Predictions of a model fitted to DFT for known or invented materials:

Calculations on a neutral Y vacancy in YAu4Ga4 (P63/mmc) (Y-rich) with ML-r2SCAN meta-GGA yield a change in net magnetic moment of 0.01 μ_B.
With ML-r2SCAN meta-GGA, we obtain for a neutral Sc vacancy in YSc (Pnma) (Sc-rich) a change in net magnetic moment of -0.56 μ_B.
Calculations on a neutral vacancy on the O sublattice (v_O) in Zn2(VO4)(OH) (P-1, No. 2) (O-rich growth conditions) with ML-r2SCAN meta-GGA yield a change in net magnetic moment of 0.01 μ_B.
With ML-r2SCAN+rVV10, we obtain for a neutral Cd vacancy in CdSnP2 (I-42d) (Cd-rich) a change in net magnetic moment of 0.00 μ_B.
Calculations on a neutral La vacancy in La3Ir7Zn2 (R-3m) (La-rich) with ML-r2SCAN meta-GGA yield a change in net magnetic moment of 0.01 μ_B.
With ML-r2SCAN meta-GGA, we obtain for a neutral vacancy on the Ge sublattice (V_Ge) in Mn19Ge12 (manganese germanide) (C2, No. 5) (Ge-rich growth conditions) a change in net magnetic moment of 1.62 μ_B.
With ML-r2SCAN meta-GGA, we obtain for a neutral vacancy on the Gd sublattice (V_Gd) in La2GdO4 (lanthanum gadolinium oxide) (Pbam, No. 55) (Gd-rich growth conditions) a change in net magnetic moment of 3.94 μ_B.
With ML-r2SCAN meta-GGA, we obtain for a neutral Ni vacancy in Sc7Ni6 (R-3m) (Ni-rich) a change in net magnetic moment of 0.00 μ_B.
Calculations on a neutral vacancy on the Ga sublattice (V_Ga) in Sc2Fe3Ga intermetallic (P1, No. 1) (Ga-rich growth conditions) with ML-r2SCAN meta-GGA yield a change in net magnetic moment of 0.13 μ_B.
Calculations on a neutral vacancy on the N sublattice (V_N) in Sc6ZrN7 (scandium zirconium nitride) (P4, No. 75) (N-rich growth conditions) with ML-r2SCAN meta-GGA yield a change in net magnetic moment of 0.00 μ_B.
Calculations on a neutral vacancy on the Co sublattice (V_Co) in YCo3ZnB (yttrium cobalt zinc boride) (P6/mmm, No. 191) (Co-rich growth conditions) with ML-r2SCAN meta-GGA yield a change in net magnetic moment of 0.33 μ_B.
Calculations on a neutral vacancy on the Ir sublattice (v_Ir) in Ir3V intermetallic (I4/mcm, No. 140) (Ir-rich growth conditions) with ML-r2SCAN meta-GGA yield a change in net magnetic moment of 0.00 μ_B.
With ML-r2SCAN+rVV10, we obtain for a neutral vacancy on the O sublattice (V_O) in Hf2O3Se (P4/nmm, No. 129) (O-rich growth conditions) a change in net magnetic moment of 0.00 μ_B.
With ML-r2SCAN meta-GGA, we obtain for a neutral P vacancy in Ni2PAg (Pmn21) (P-rich) a change in net magnetic moment of 0.00 μ_B.
Calculations on a neutral vacancy on the Sn sublattice (V_Sn) in Ca3Pd2Sn2 intermetallic (Pbcm, No. 57) (Sn-rich growth conditions) with ML-r2SCAN meta-GGA yield a change in net magnetic moment of 0.00 μ_B.
Calculations on a neutral vacancy on the Cd sublattice (V_Cd) in Cd2CuO4 (cadmium copper oxide) (I4_1/acd, No. 142) (Cd-rich growth conditions) with ML-r2SCAN meta-GGA yield a change in net magnetic moment of 0.00 μ_B.
With ML-r2SCAN meta-GGA, we obtain for a neutral vacancy on the Ra sublattice (V_Ra) in Ba2Ra4Pa2P4O21 (P2_1/c, No. 14) (Ra-rich growth conditions) a change in net magnetic moment of 1.57 μ_B.
With ML-r2SCAN meta-GGA, we obtain for a neutral vacancy on the Zr sublattice (V_Zr) in Zr5Os4Pt intermetallic (P4/mmm, No. 123) (Zr-rich growth conditions) a change in net magnetic moment of -0.01 μ_B.
Calculations on a neutral vacancy on the Pd sublattice (V_Pd) in Pd5Ir3 intermetallic (C2/c, No. 15) (Pd-rich growth conditions) with ML-r2SCAN meta-GGA yield a change in net magnetic moment of -0.01 μ_B.
With ML-r2SCAN meta-GGA, we obtain for a neutral Be vacancy in Be2SiO4 (R-3) (Be-rich) a change in net magnetic moment of 1.90 μ_B.
Calculations on a neutral vacancy on the Mn sublattice (V_Mn) in MnRh intermetallic (Pm-3m, No. 221) (Mn-rich growth conditions) with ML-r2SCAN meta-GGA yield a change in net magnetic moment of 4.97 μ_B.
With ML-r2SCAN meta-GGA, we obtain for a neutral vacancy on the Lu sublattice (V_Lu) in Lu3SiC (Cmcm, No. 63) (Lu-rich growth conditions) a change in net magnetic moment of -0.44 μ_B.
Calculations on a neutral vacancy on the Th sublattice (V_Th) in thorianite (ThO2) (Th-rich growth conditions) with ML-r2SCAN meta-GGA yield a change in net magnetic moment of 1.41 μ_B.
With ML-r2SCAN meta-GGA, we obtain for a neutral vacancy on the Ti sublattice (V_Ti) in Zr3Ti2Si3 (zirconium titanium silicide) (P6_3/mcm, No. 193) (Ti-rich growth conditions) a change in net magnetic moment of 0.00 μ_B.
With ML-r2SCAN meta-GGA, we obtain for a neutral C vacancy in Cs4(CN)I3 (Cm) (C-rich) a change in net magnetic moment of 0.34 μ_B.
Calculations on a neutral vacancy on the Hf sublattice (V_Hf) in Hf3TiO8 (hafnium titanium oxide) (P-1, No. 2) (Hf-rich growth conditions) with ML-r2SCAN meta-GGA yield a change in net magnetic moment of 0.03 μ_B.
With ML-r2SCAN meta-GGA, we obtain for a neutral Ge vacancy in VGe2 (Pnma) (Ge-rich) a change in net magnetic moment of 0.00 μ_B.
Calculations on a neutral vacancy on the Ag sublattice (V_Ag) in SrPd2Ag10 intermetallic (Fmmm, No. 69) (Ag-rich growth conditions) with ML-r2SCAN meta-GGA yield a change in net magnetic moment of 0.00 μ_B.
Calculations on a neutral Ta vacancy in Ti3Ta2N4 (Pmmm) (Ta-rich) with ML-r2SCAN meta-GGA yield a change in net magnetic moment of 0.00 μ_B.
Calculations on a neutral vacancy on the Ni sublattice (V_Ni) in EuMgNi4 intermetallic (F-43m, No. 216) (Ni-rich growth conditions) with ML-r2SCAN meta-GGA yield a change in net magnetic moment of 0.59 μ_B.
With ML-r2SCAN meta-GGA, we obtain for a neutral vacancy on the N sublattice (V_N) in La4NO3Cl3 (P6_3mc, No. 186) (N-rich growth conditions) a change in net magnetic moment of 0.97 μ_B.
Calculations on a neutral vacancy on the O sublattice (V_O) in TiO (titanium oxide) (Fm-3m, No. 225) (O-rich growth conditions) with ML-r2SCAN meta-GGA yield a change in net magnetic moment of 0.01 μ_B.